A fitted model's guesses for materials that may not exist

## monoclinic Bi<sub>3</sub>AsS<sub>6</sub> (space group P2<sub>1</sub>/m), fluorine replacing sulfur
ML-HSE06 results
remark: further charges may be stable
transition level above valence band (0/-1): 1.28 eV

## Na3MoN3 (space group Cc), C on N's site
ML-r2SCAN with HSE06 band edges results
remark: further charges may be stable
transition level above valence band (0/-1): 1.45 eV

## monoclinic Ag<sub>2</sub>Co<sub>2</sub>O<sub>3</sub>Se (space group C2), missing selenium atom
ML-HSE06 results
remark: further charges may be stable
transition level above valence band (0/-1): 1.15 eV

## cubic Al<sub>3</sub>Ga<sub>13</sub>B<sub>16</sub>As<sub>8</sub>P<sub>24</sub> (space group I-43m), beryllium replacing boron
ML-r2SCAN with HSE06 band edges results
remark: further charges may be stable
transition level above valence band (0/-1): 0.04 eV

## zinc-blende ZnTe, sulfur replacing tellurium
ML-HSE06 results
remark: further charges may be stable
transition level above valence band (0/-1): 2.19 eV

## wadeite (K<sub>2</sub>ZrSi<sub>3</sub>O<sub>9</sub>), aluminum replacing silicon
ML-r2SCAN with HSE06 band edges results
remark: further charges may be stable
transition level above valence band (0/-1): 1.80 eV

## triclinic Rb<sub>8</sub>Na<sub>4</sub>PaNb<sub>3</sub>S<sub>16</sub> (space group P-1), sulfur on the rubidium site
ML-r2SCAN with HSE06 band edges results
remark: further charges may be stable
transition level above valence band (0/-1): 1.32 eV

## orthorhombic WMoS<sub>4</sub> (space group Amm2), hydrogen interstitial
ML-DD-RSH-CAM results
remark: further charges may be stable
transition level above valence band (0/-1): 1.27 eV

## SrCa2O3 (space group P-3m1), Ga on Ca's site
ML-r2SCAN with HSE06 band edges results
remark: further charges may be stable
transition level above valence band (0/-1): 3.98 eV

## MgAg2SnSe4 (space group I222), Mg on Sn's site
ML-r2SCAN+rVV10 with HSE06 band edges results
remark: further charges may be stable
transition level above valence band (0/-1): 0.06 eV

## orthorhombic Ba<sub>2</sub>MgBiSb (space group Cmc2<sub>1</sub>), lithium replacing magnesium
ML-DD-RSH-CAM results
remark: further charges may be stable
transition level above valence band (0/-1): 0.00 eV

## monoclinic Sr<sub>3</sub>P<sub>14</sub> (space group P2<sub>1</sub>/c), selenium replacing phosphorus
ML-HSE06 results
remark: further charges may be stable
transition level above valence band (0/-1): 1.85 eV

## monoclinic Li<sub>4</sub>Cu<sub>3</sub>Ni<sub>3</sub>Te<sub>2</sub>O<sub>16</sub> (space group C2), antimony replacing tellurium
ML-HSE06 results
remark: further charges may be stable
transition level above valence band (0/-1): 0.35 eV

## CaSnO3 (space group R-3), Gd on Ca's site
ML-HSE06 results
remark: further charges may be stable; 4f levels left out
transition level above valence band (0/-1): 4.70 eV

## orthorhombic Cu<sub>2</sub>EuSiSe<sub>4</sub> (space group Pmn2<sub>1</sub>), missing selenium atom
ML-r2SCAN with HSE06 band edges results
remark: further charges may be stable
transition level above valence band (0/-1): 1.25 eV

## monoclinic GeAsSe (space group C2/m), chlorine replacing selenium
ML-HSE06 results
remark: further charges may be stable
transition level above valence band (0/-1): 0.78 eV

## BaCuSF (space group P4/nmm), O on F's site
ML-r2SCAN with HSE06 band edges results
remark: further charges may be stable
transition level above valence band (0/-1): 0.11 eV

## orthorhombic CdZn<sub>4</sub>Te<sub>4</sub>Se (space group Imm2), lithium replacing cadmium
ML-HSE06 results
remark: further charges may be stable
transition level above valence band (0/-1): 0.04 eV

## monoclinic SbAsO<sub>4</sub> (space group P2<sub>1</sub>/m), carbon replacing antimony
ML-DD-RSH-CAM results
remark: further charges may be stable
transition level above valence band (0/-1): 2.85 eV

## orthorhombic SrBiO<sub>2</sub>Br (space group Cmcm), lead replacing bismuth
ML-r2SCAN with HSE06 band edges results
remark: further charges may be stable
transition level above valence band (0/-1): 1.28 eV

## orthorhombic Sc<sub>2</sub>S<sub>2</sub>IBr (space group Pmm2), bromine self-interstitial
ML-r2SCAN+rVV10 with HSE06 band edges results
remark: further charges may be stable
transition level above valence band (0/-1): 1.01 eV

## ZrF4 (space group P21/c), Nb on Zr's site
ML-r2SCAN with HSE06 band edges results
remark: further charges may be stable
transition level above valence band (0/-1): 7.63 eV

## tetragonal AgCuCdSiS<sub>4</sub> (space group I-4), bromine replacing sulfur
ML-HSE06 results
remark: further charges may be stable
transition level above valence band (0/-1): 2.16 eV

## monoclinic BaP<sub>3</sub> (space group C2/m), silicon replacing phosphorus
ML-r2SCAN+rVV10 with HSE06 band edges results
remark: further charges may be stable
transition level above valence band (0/-1): 0.41 eV

## Si (space group P63/mmc), Al on Si's site
ML-r2SCAN with HSE06 band edges results
remark: further charges may be stable
transition level above valence band (0/-1): 0.03 eV

## orthorhombic RbNa<sub>2</sub>BO<sub>3</sub> (space group Pmmn), iodine replacing oxygen
ML-DD-RSH-CAM results
remark: further charges may be stable
transition level above valence band (0/-1): 6.37 eV

## TaRuBi (space group F-43m), interstitial H
ML-r2SCAN with HSE06 band edges results
remark: further charges may be stable
transition level above valence band (0/-1): 1.10 eV

## monoclinic Ag<sub>2</sub>Al<sub>2</sub>TeS<sub>3</sub> (space group C2), missing sulfur atom
ML-HSE06 results
remark: further charges may be stable
transition level above valence band (0/-1): 2.28 eV

## orthorhombic CdZnS<sub>2</sub> (space group Pna2<sub>1</sub>), lithium replacing cadmium
ML-r2SCAN with HSE06 band edges results
remark: further charges may be stable
transition level above valence band (0/-1): 0.30 eV

## AgCuZnSiTe4 (space group I-4), N on Te's site
ML-r2SCAN+rVV10 with HSE06 band edges results
remark: further charges may be stable
transition level above valence band (0/-1): 0.03 eV

## cubic ReTeS (space group F-43m), oxygen replacing tellurium
ML-r2SCAN+rVV10 with HSE06 band edges results
remark: further charges may be stable
transition level above valence band (0/-1): 0.72 eV